Estimates, from a fitted model

For each compound: ML-estimated volume modulus [gigapascals]; ML-estimated thermal conductivity [W/(m K)]; ML-estimated melting temperature [K]
intermetallic MnFeCo = 147 38.9 1600
zinc bismuth sulfide (ZnBi2S4) = 36.8 0.90 1000
beryllium niobium oxide (BeNb2O6) = 176 3.73 1800
GdCoAsN = 112 8.3 1700
zirconium beryllium selenide (ZrBe2Se4) = 52 2.13 1500
intermetallic NdCoAl4 = 95 5.2 1400
copper silver sulfide (Cu1.862Ag0.098S) = 80 0.76 1200
FeO3Pb = 133 4.03 1300
hafnium magnesium oxide (HfMgO3) = 172 7.2 2400
NaI0.99Br0.01 = 16.3 1.51 920
calcium barium fluoride (Ca0.94Ba0.06F2) = 79 6.0 1600
manganese gallium tin carbide (Mn3Ga0.8Sn0.2C) = 138 4.69 1400
TbCuPO = 125 4.23 1800
RbYbP2O7 = 52 2.95 1500
CdSb2 = 34.4 2.11 720
yttrium silver germanide (YAgGe) = 93 2.44 1800
VHSe2 = 48.2 4.90 1100
Zr2Se5Pb = 40.6 1.55 1500
intermetallic Sc0.25Nd0.75 = 36.2 9.6 1200
intermetallic Mn0.61Nb0.39 (No. 229) = 166 9.4 1800
potassium palladium carbide (KPdC2) = 36.0 5.9 1100
FeSiS = 138 13.4 1400
vanadium cadmium sulfide (V2Cd3S8) = 36.6 1.19 1100
thulium nickel oxide (Tm2Ni2O5) (No. 33) = 165 3.27 2100
intermetallic Ir0.78Ru0.22 = 336 119 2500
Rb3Eu3Fe12B2P14 = 74 3.00 1500
lithium calcium oxide (LiCaO2) = 85 7.1 1700
scandium arsenide (ScAs2) = 85 12.4 1400
Mg6SeO5 = 128 9.1 2400
intermetallic ZrAlRh2 = 192 27.8 2100
CdPH5C4Br2Se4 = 11.9 1.25 540
Zn0.95Ni0.05SiO3 = 136 4.12 1500